Surrogate-model predictions

Calculations on Im-3m Nb(110) on P4/nmm LaOCl(001) with surrogate r2SCAN+rVV10 (remark: this method failed a lab check: work of separation) yield a work of interfacial separation of 0.73 J/m^2.

With surrogate r2SCAN+rVV10, we obtain for a cubic PdGa(100)/cubic tantalum nitride (100) stack a work of interfacial separation of 2.06 J/m^2.